Approximate values: calculated results with some random noise added.

For the E(Al site, bulk In₀.₅Al₀.₅P) − E(main interface site) of an interfacial Be impurity occupying the Al, Ga or In site in the In₀.₅Al₀.₅P-on-In₀.₅Ga₀.₅P(001) heterostructure (areal density 1.55 × 10¹⁴ cm⁻²), approximate DFT-r2SCAN yields about 0.16 eV.
Note on boron substituted for aluminum or gallium at the interface between Al₀.₂₅Ga₀.₇₅N and the GaN(0001) substrate (areal density 2.85 × 10¹⁴ cm⁻²): E(Ga site, bulk GaN) − E(main interface site) with approximate DFT-r2SCAN is 0.1 eV.
Entry for substitutional Be on Ge or Si sites at the Ge/Si(001) interface (areal density 1.69 × 10¹⁴ cm⁻²): approximate DFT-r2SCAN relative energy (Si site in the 2nd Si atomic layer vs. main interface site) = about 0.80 eV.
For manganese substituted for aluminum or gallium at the interface between Al₀.₅Ga₀.₅As and the GaAs(001) substrate (areal density 1.56 × 10¹⁴ cm⁻²), the approximate DFT-HSE06 ΔE vs. main interface site (Ga site, GaAs atomic layer 4) is -0.01 eV.
Next is the Al₀.₂₅Ga₀.₇₅As/GaAs(001) heterojunction with an interfacial S_As defect (areal density 1.56 × 10¹⁴ cm⁻²), where approximate DFT-r2SCAN puts the ΔE vs. main interface site (As site, GaAs atomic layer 8) at about 0.2 eV.
For the relative energy E_rel on a lattice site in the 1st atomic plane of Si (main interface site taken as zero) for substitutional Te on the Si site at the GaP/Si(001) interface (areal density 1.69 × 10¹⁴ cm⁻²), the approximate DFT-HSE06 value is about 0.12 eV.
The total energy with the impurity replacing Ge in the interior of Ge minus that with it at the main interface site obtained with approximate DFT-r2SCAN for S in place of Ge or Si at the interface of Ge on Si(001) (1.69×10¹⁴ per cm²) is about 0.10 eV.
